Properties predicted by machine learning for possibly hypothetical materials (not simulated directly)

1. Mg2CdZnS4 (I-42m), Al on Mg's site: ML-HSE06 (remark: further charges may be stable) trap level Et − Ev (0/+1) 3.46 eV
2. SrSe (Fm-3m), Sb on Se's site: ML-DD-RSH-CAM (remark: further charges may be stable) trap level Et − Ev (0/+1) 0.86 eV
3. MgCdS2 (I-42d), Fe on Mg's site: ML-HSE06 (remark: further charges may be stable) trap level Et − Ev (0/+1) 1.14 eV
4. C5H12O4 (Ibam, #72), C-on-H antisite defect: ML-r2SCAN with HSE06 band edges (remark: further charges may be stable) trap level Et − Ev (0/+1) 2.81 eV
5. ZnAs2O4 (P21/c), F on O's site: ML-HSE06 (remark: further charges may be stable) trap level Et − Ev (0/+1) 3.24 eV
6. barium copper oxide BaCu2O2 (I4_1/amd, #141), substitutional La on the Ba site: ML-r2SCAN with HSE06 band edges (remark: further charges may be stable) trap level Et − Ev (0/+1) 2.59 eV
7. ordered In0.5Al0.5N (I-42d, #122), substitutional Zn on the Al site: ML-HSE06 (remark: further charges may be stable) trap level Et − Ev (0/+1) 0.21 eV
8. magnesium germanide (Fm-3m, #225), substitutional Al on the Mg site: ML-r2SCAN with HSE06 band edges (remark: further charges may be stable) trap level Et − Ev (0/+1) 0.49 eV
9. iridium diphosphide (P2_1/c, #14), substitutional Se on the P site: ML-HSE06 (remark: further charges may be stable) trap level Et − Ev (0/+1) 1.13 eV
10. BaSr3Al8Cr8O28 (P21), Cr on Al's site: ML-HSE06 (remark: further charges may be stable) trap level Et − Ev (0/+1) 0.88 eV
11. Ba3Si2As4 (C2/c), S on As's site: ML-DD-RSH-CAM (remark: further charges may be stable) trap level Et − Ev (0/+1) 1.42 eV
12. Na2PtS2 (P-3m1), Pt on Na's site: ML-HSE06 (remark: further charges may be stable) trap level Et − Ev (0/+1) 0.75 eV
13. SeI2O6 (C2/c, #15), H at an interstitial site: ML-r2SCAN+rVV10 with HSE06 band edges (remark: further charges may be stable) trap level Et − Ev (0/+1) 1.94 eV
14. CdCu2SiSe4 (Pmn2_1, #31), substitutional Nb on the Cu site: ML-HSE06 (remark: further charges may be stable) trap level Et − Ev (0/+1) 1.04 eV
15. Al2W3O12 (C2), F on O's site: ML-r2SCAN with HSE06 band edges (remark: further charges may be stable) trap level Et − Ev (0/+1) 3.85 eV
16. BiNaSiO5 (P-1, #2), Cu at an interstitial site: ML-r2SCAN with HSE06 band edges (remark: further charges may be stable) trap level Et − Ev (0/+1) 2.52 eV
17. AlSr2GeP (P2_1/m, #11), substitutional N on the Ge site: ML-r2SCAN+rVV10 with HSE06 band edges (remark: further charges may be stable) trap level Et − Ev (0/+1) 0.45 eV
18. FeAlTe2 (I-42d), Si on Al's site: ML-HSE06 (remark: further charges may be stable) trap level Et − Ev (0/+1) 1.14 eV
19. Pb5Zr4RuO15 (Cm), Ru vacancy: ML-HSE06 (remark: further charges may be stable) trap level Et − Ev (0/+1) 0.48 eV
20. beryllium aluminum oxide Be5Al6O14 (P1, #1), Be vacancy: ML-r2SCAN with HSE06 band edges (remark: further charges may be stable) trap level Et − Ev (0/+1) 1.09 eV
21. lithium lanthanum telluride LiLaTe2 (R-3m, #166), La self-interstitial: ML-r2SCAN+rVV10 with HSE06 band edges (remark: further charges may be stable) trap level Et − Ev (0/+1) 1.67 eV
22. Ga2ZnGeN4 (I-42m, #121), substitutional O on the N site: ML-HSE06 (remark: further charges may be stable) trap level Et − Ev (0/+1) 3.04 eV
23. MoO2 (R3m), interstitial Mo: ML-HSE06 (remark: further charges may be stable) trap level Et − Ev (0/+1) 1.38 eV
24. calcium bismuth oxide Ca4Bi2O (I4/mmm, #139), substitutional Ni on the Bi site: ML-r2SCAN+rVV10 with HSE06 band edges (remark: further charges may be stable) trap level Et − Ev (0/+1) 0.06 eV
25. zinc pyrovanadate (C2/c, #15), substitutional N on the O site: ML-r2SCAN with HSE06 band edges (remark: further charges may be stable) trap level Et − Ev (0/+1) 1.06 eV
26. MgCdHg2S4 (Pmn21), interstitial S: ML-HSE06 (remark: further charges may be stable) trap level Et − Ev (0/+1) 0.64 eV
27. TlMgF3 (Pm-3m), F vacancy: ML-HSE06 (remark: further charges may be stable) trap level Et − Ev (0/+1) 4.15 eV
28. SnO2 (P-3m1), Zr on Sn's site: ML-r2SCAN+rVV10 with HSE06 band edges (remark: further charges may be stable) trap level Et − Ev (0/+1) 0.60 eV
29. ordered Ga0.5Al1.5O3 (R-3, #148), substitutional Co on the Ga site: ML-r2SCAN with HSE06 band edges (remark: further charges may be stable) trap level Et − Ev (0/+1) 1.61 eV
30. indium sulphide (Fddd, #70), substitutional F on the S site: ML-r2SCAN with HSE06 band edges (remark: further charges may be stable) trap level Et − Ev (0/+1) 1.83 eV
31. strontium hafnium oxide Sr2HfO4 (I4/mmm, #139), Hf self-interstitial: ML-r2SCAN with HSE06 band edges (remark: further charges may be stable) trap level Et − Ev (0/+1) 4.84 eV
32. YF3 (Pnma), interstitial H: ML-HSE06 (remark: further charges may be stable) trap level Et − Ev (0/+1) 6.72 eV